Estimated by a model fitted to DFT

| crystal | space group | system | method | result |
|---|---|---|---|---|
| monoclinic HfO2 | - | I at a site normally held by O as a nearest neighbour of a single Ca atom replacing Hf | estimated HSE06 | binding energy (positive if they attract) (Ca_Hf(0) + I_O(+3) → Ca_Hf–I_O(+3)) 2.36 eV |
| BN | F-43m | C_N substitutional defect adjacent to the Mg_B substitutional defect | ML-predicted HSE06 | energy released by the reaction C_N(+1) + Mg_B(0) → C_N–Mg_B(+1) 1.26 eV |
| orthorhombic Si2N2O | - | C_O substitution paired with substitutional Zr on the Si sublattice | ML-estimated HSE06 | binding energy (positive if they attract) (C_O(+1) + Zr_Si(0) + 2 h⁺ → C_O–Zr_Si(+3)) 1.06 eV |
| diamond cubic Si | Fd-3m | Te on the Si site paired with an extra, interstitial Fe atom | ML-predicted HSE06 | complex binding energy, Te_Si(0) + Fe_i(0) → Te_Si–Fe_i(0) 0.43 eV |
| Hf0.5Zr0.5O2 in hafnia's polar orthorhombic form, with Hf and Zr in alternate (001) planes | - | one La atom in place of a host Hf atom adjacent to a single Ge atom replacing Hf | ML-predicted HSE06 | binding energy (positive if they attract) (Ge_Hf(0) + La_Hf(0) → Ge_Hf–La_Hf(0)) 0.67 eV |
| MgO | Fm-3m | one S atom in place of a host O atom immediately neighbouring F at a site normally held by O | surrogate HSE06 | energy gain upon F_O(+1) + S_O(0) + 2 e⁻ → F_O–S_O(-1) 0.19 eV |
| wurtzite GaN | - | substitutional magnesium on the gallium sublattice next to interstitial hydrogen | estimated HSE06 | binding energy when E_F lies at the conduction band's bottom 0.38 eV |
| crystalline InGaZnO4, with Ga and Zn ordered in rows | - | Sn substituting for Zn with substitutional Mg on the Ga site as its nearest neighbour | surrogate HSE06 | binding energy (Fermi level at the valence band's top) 0.3 eV |
| hexagonal GeO2 | - | Li on Ge's site next to Zn on Ge's site | ML-HSE06 | binding energy associated with Li_Ge(-2) + Zn_Ge(-2) → Li_Ge–Zn_Ge(-4) -1.59 eV |
| diamond | - | Al_C substitutional defect directly beside Cl at a site normally held by C | ML-estimated HSE06 | complex binding energy for total charge +2 4.16 eV |
| bixbyite In2O3 | - | Be on In's site next to interstitial H | ML-estimated HSE06 | binding energy (Fermi level at mid-gap) 1.11 eV |
| 4H-SiC | P63mc | complex of a single Be atom replacing C and a single Sb atom replacing Si at nearest-neighbour separation | ML-estimated HSE06 | reaction energy gain for Be_C(-2) + Sb_Si(+1) → Be_C–Sb_Si(-1) 1.68 eV |